Q: What does ML-r²SCAN give for Fe54Co27Hf19 amorphous alloy (remark: a learned potential made the glass; the modulus is about 15% above a fully relaxed glass's)?
A: The modulus of elasticity is 139 GPa.

Q: What does ML-r2SCAN+rVV10 give for amorphous 65.1PbO·14.3Al2O3·20.6BaO (remark: a learned potential made the glass)?
A: The modulus of elasticity is 37.6 GPa.

Q: What does ML-r2SCAN+rVV10 give for a-Ge24P44Te16Se16 (remark: a learned potential made the glass)?
A: The modulus of elasticity is 30.4 GPa.

Task: estimate the ML-r2SCAN+rVV10 result for amorphous Hf90Cu10 oxynitride with 45% N (remark: a learned potential made the glass).
Answer: modulus of elasticity 159 GPa